Machine-learning estimates, not calculations

estimated HSE06 gives Cu on Hf's site next to Sc on Hf's site in monoclinic HfO2 [P21/c] (remark: shallow levels aren't counted) a transition level above valence band (+1/0) of 0.53 eV.

surrogate HSE06 gives F on O's site next to interstitial N in monoclinic ZrO2 [P21/c] (remark: shallow levels aren't counted) a transition level above valence band (-1/-2) of 4.95 eV.

ML-predicted HSE06 gives the Zr_Ga–K_Ga pair in cubic GaP (remark: shallow levels aren't counted) a transition level above valence band (0/-1) of 0.56 eV.

ML-predicted HSE06 gives the V_Si–C_O pair in hafnon (HfSiO4) (remark: shallow levels aren't counted) a transition level above valence band (-2/-3) of 4.77 eV.